Estimated by a model fitted to DFT

crystal & theory & remark & work of separation W$_{sep}$ [J/m2] \\
\hline
Pnma ZrGe(010) on F-43m GaP(100) & ML-estimated r2SCAN+rVV10 & this method failed a lab check: work of separation & 1.86 \\
film of CsS(010) on SiO$_{2}$(101) (I$\bar{4}$2d) & ML-estimated r2SCAN+rVV10 & - & 1.74 \\
film of FePt(101) on SrPd$_{2}$(100) & ML-estimated r2SCAN+rVV10 & - & 2.43 \\
film of ZnTiO$_{3}$(0001) on IrF$_{3}$(0001) & ML-estimated r2SCAN+rVV10 & - & 2.33 \\
film of SrCN$_{2}$(01$\bar{1}$2) on BAs(110) & ML-estimated r2SCAN+rVV10 & - & 0.35 \\
film of Ti(0001) on RbLaO$_{2}$(0001) & ML-estimated r2SCAN+rVV10 & this method failed a lab check: work of separation & 0.38 \\
film of WSi$_{2}$(110) on Pr$_{2}$O$_{2}$Te(101) & ML-estimated r2SCAN+rVV10 & this method failed a lab check: work of separation & 1.05 \\
film of Pt$_{3}$Te$_{4}$(0001) on ScTe(10$\bar{1}$0) & ML-estimated r2SCAN+rVV10 & - & 0.41 \\
film of K$_{2}$O(110) on MoO$_{3}$(100) & ML-estimated r2SCAN+rVV10 & - & 0.82 \\
Pt(001) on SrMoO4(001) (scheelite structure) & ML-estimated r2SCAN+rVV10 & this method failed a lab check: a work of adhesion's change between two substrates & 0.82 \\
film of ScS(100) on Au(111) & ML-estimated r2SCAN+rVV10 & - & 1.85 \\
film of Co$_{2}$FeAl(110) on Pd$_{2}$B(010) & ML-estimated r2SCAN+rVV10 & - & 3.46 \\